Estimates, from a fitted model

For each compound: ML-estimated zero-frequency dielectric constant; ML-estimated thermal conductivity [W/(m K)]; ML-estimated enthalpy of formation from the elements [eV per atom]; ML-estimated highest phonon frequency [THz]; ML-estimated volume per atom [Å³]
CaEuRhO4, 15.5 3.61 -2.56 18.9 12.5
MnCoSiO4, 9.1 2.90 -2.34 28.7 11.0
La2BaTiO6, 40.0 1.83 -3.55 22.0 15.1
Ce3Ge2Br17, 6.6 0.61 -1.53 7.12 34
DyTaSnO6, 19.6 3.99 -3.01 24.5 12.6
Cs2Sr3S4O16, 7.8 1.12 -2.35 36.7 16.0
Pb3Br2Se0.01O1.99 (#62), 24.8 0.67 -1.16 15.1 25
La0.9Ga0.1N, 51 2.14 -1.48 16.5 17.9